Approximate values from a learned model for materials that may not exist

With ML-r²SCAN+rVV10, we obtain for a-Si0.47Ca0.34B0.19O0.626N0.626 (remark: a learned potential made the glass) a mass density of 2.73 g/cm^3. Calculations on a-(SiO2)0.857(La2O3)0.109(Al2O3)0.034 with ML-r²SCAN+rVV10 (remark: a learned potential made the glass) yield a mass density of 3.18 g/cm^3.